{"formula": "Y impurity in Al at T = 750 K", "xc": "ML-r2SCAN", "GB segregation free energy [eV]": -0.91}
{"formula": "Mg impurity in Ag at T = 550 K", "xc": "ML-r2SCAN", "GB segregation free energy [eV]": -0.14}
{"formula": "Bi impurity in Ag at T = 550 K", "xc": "ML-r2SCAN", "GB segregation free energy [eV]": -0.33}
{"formula": "Li impurity in Ir at T = 650 K", "xc": "ML-r2SCAN", "GB segregation free energy [eV]": -0.36}